crystalline ReTc in contact with a-HfO2, with 7 O/nm² at the interface; ML-r2SCAN (remark: a learned potential made the glass); rigid work of separation 2.2 J/m²
C2/c LiTa3O8(010) on P63/mmc BN(0001); ML-r2SCAN+rVV10 with HSE06 band edges; hole barrier from the film into the substrate -2.3 eV